36.8La$_{2}$O$_{3}$-61.1SiO$_{2}$-2.1Al$_{2}$O$_{3}$ glass (mol%)
functional: ML-DFT-r2SCAN
remark: a learned potential made the glass
formation energy: -3.41 eV/atom

non-crystalline Fe$_{64}$P$_{28}$B$_{8}$
functional: ML-DFT-r2SCAN
remark: a learned potential made the glass
formation energy: -0.12 eV/atom

Mg$_{2}$CdAs$_{2}$ (No. 51)
functional: ML-r2SCANh
predicted band gap: 1.35 eV

Pt (Fm-3m), dilute Hf solute
functional: ML-DFT-r2SCAN
heat of solution from its element: -4.50 eV

HAgAc$_{2}$F$_{8}$ (No. 47)
functional: ML-DFT-HSE06
predicted band gap: 4.62 eV

Ce(111) on SnO2(101) (rutile structure)
functional: ML-r2SCAN+rVV10 with HSE06 band edges
electron barrier: -0.42 eV

half-Heusler ErPtBi
functional: ML-DFT-HSE06
remark: 4f levels left out
predicted band gap: 0.00 eV

(001)-oriented ordered Mg$_{0.5}$Cd$_{0.5}$Cl$_{2}$ surface (I4$_{1}$/a)
functional: ML-DFT-r2SCAN
surface energy: 0.13 J/m2

In$_{47}$Si$_{18}$S$_{35}$ glass
functional: ML-r2SCAN with HSE06's shift
remark: a learned potential made the glass; this method failed a lab check
predicted Tauc gap: 0.69 eV

BaNi$_{2}$(PO$_{4}$)$_{2}$ (No. 14)
functional: ML-DFT-HSE06
electronic permittivity: 2.93

Nb$_{3}$Au$_{2}$ (No. 139)
functional: ML-DFT-r2SCAN
predicted band gap: 0.00 eV

Cd5CoTe6 (C2/m)
functional: ML-DFT-r2SCAN
bulk modulus: 51.7 GPa